About these data: all values are estimated by a machine-learned model of the named method and are neither calculated nor measured. Some random noise has been added.

Turning to the complex formed when an interstitial carbon atom joins the dopant-decorated vacancy Bi2V in diamond-cubic Ge (Fd-3m), the ML-HSE06 hybrid DFT interstitial trapping energy (energy before capture minus energy after, neutral charge states throughout) amounts to about 2.40 eV.
Estimated binding energy (positive if they attract) (between neutral defects) for an Au–Ga defect pair (Au_{Si}–Ga_{Si}) in diamond cubic elemental silicon (Fd-3m) (ML-HSE06 hybrid DFT): 0.5 eV.
Next is a defect pair of a substitutional Mg impurity at the Si site and a substitutional Ba impurity at the Si site in zinc-blende Si0.5Ge0.5 (ordered alloy phase), where ML-HSE06 hybrid DFT puts the pairing energy (neutral pair from neutral constituents, > 0 is attractive) at about 0.9 eV.
Applied to Cl on Si's site next to interstitial Ta in diamond cubic Si (Fd-3m), ML-HSE06 hybrid DFT gives the binding energy of the complex (neutral defects, isolated defects minus complex) as 2.0 eV.
Here the total association energy (energy released when the vacancy and all dopants come together, all species neutral) for the vacancy-centred S2SeV cluster in Si-I is given by ML-HSE06 hybrid DFT as about 8.04 eV.
Within ML-HSE06 hybrid DFT, the binding energy (neutral pair from neutral constituents, positive = bound) for a Fe–Zr defect pair (Fe$_{Si}$–Zr$_{i}$) in zinc-blende Si$_{0.5}$Ge$_{0.5}$ (ordered alloy structure) comes to 1.9 eV.
Density functional theory with ML-HSE06 hybrid DFT puts the binding energy of the added interstitial for the complex formed when interstitial carbon joins a complex of one vacancy and three S on adjoining lattice sites in diamond-cubic germanium (Fd-3m, no. 227) (remark: all defects neutral) at 1.6 eV.
In this work, the E_bind for neutral pair from neutral constituents (positive if bound) for Pd_{Ge}-Nb_{i} in zinc blende Si0.5Ge0.5 (ordered alloy phase) at the ML-HSE06 hybrid DFT level is about 1.7 eV.
Density functional theory with ML-HSE06 hybrid DFT puts the incremental binding energy (separate cluster and interstitial minus the combined complex, all neutral) for the complex formed when interstitial iron joins the Sn2V complex in diamond cubic Si (Fd-3m) at 2.2 eV.
With the ML-HSE06 hybrid DFT functional, the binding energy (positive if they attract) (between neutral defects) for a defect pair of a substitutional Hf impurity at the Si site and Cu at an interstitial site in zinc-blende Si0.5Ge0.5 (ordered alloy) works out to about 2.39 eV.
